Neural-network predictions for known or invented materials (not simulated directly)

Calculations on the (010) surface of LiC6 [Cmmm] with ML-r2SCAN yield a surface formation energy of 0.25 J m⁻².
With ML-r2SCAN, we obtain for a (411)-oriented surface of Zr₂Sc₁₄Al₁₆Cu [Im3̄m, no. 229] a surface formation energy of 1.56 J m⁻².
Calculations on a (110)-oriented surface of AgZn₂AlTe₄ [I4̄2m, no. 121] with ML-r2SCAN+rVV10 yield a surface formation energy of 0.44 J m⁻².
With ML-r2SCAN+rVV10, we obtain for the (-212) surface of SrTm2Be2Te6 [P-1] a surface formation energy of 0.44 J m⁻².
Calculations on the (001) surface of CuInS2 [P-4m2] with ML-r2SCAN+rVV10 yield a surface formation energy of 0.48 J m⁻².
With ML-r2SCAN, we obtain for the (101) surface of YInN2 [Pnma] a surface formation energy of 1.43 J m⁻².
Calculations on a (112)-oriented surface of ScZrIr₂SbTe [P4̄m2, no. 115] with ML-r2SCAN+rVV10 yield a surface formation energy of 1.74 J m⁻².
With ML-r2SCAN, we obtain for the (10-11) surface of Rb3CdSc2Ir2O12 [R3m] a surface formation energy of 0.74 J m⁻².
Calculations on the (111) surface of W3Mg [Fm-3m] with ML-r2SCAN yield a surface formation energy of 2.40 J m⁻².
Calculations on a (102)-oriented surface of PtNi₂Ge₃ [Pnma, no. 62] with ML-r2SCAN yield a surface formation energy of 1.36 J m⁻².
With ML-r2SCAN, we obtain for a (001)-oriented surface of IrGe [Pnma, no. 62] a surface formation energy of 1.65 J m⁻².
Calculations on a (011̄5)-oriented surface of Hf₆C₅As₂ [R3̄m, no. 166] with ML-r2SCAN yield a surface formation energy of 1.66 J m⁻².